None of the values below was calculated or measured; each is a machine-learned estimate of what the named method would yield. Some random noise has been added.

System: VC(110) coated with RuAl(110), with Ti at 2/3 monolayer coverage at the boundary (remark: not checked against measurements); functional: surrogate r²SCAN; relaxed work of separation (impurity left on the energetically preferred surface): 4.0 J/m^2.
For reference, the surrogate r²SCAN relaxed separation energy per unit area for the In(101)/NaF(001) boundary decorated with 4.4 O atoms per square nanometre (remark: not checked against measurements) is 0.52 J/m^2.
Modelling the Ni(001)/rock salt-type TaN(001) interface after the addition of 8.3 atoms of B per square nanometre (remark: not checked against measurements) with surrogate r²SCAN, one finds that the work of separation after relaxation is 3.46 J/m^2.
The table lists the surrogate r²SCAN relaxed work of separation (impurity left on the energetically preferred surface) for RuO2(100) coated with Cu(111), with B at a dose of 6.3e14 cm^-2 at the boundary (remark: not checked against measurements) as 1.11 J/m^2.
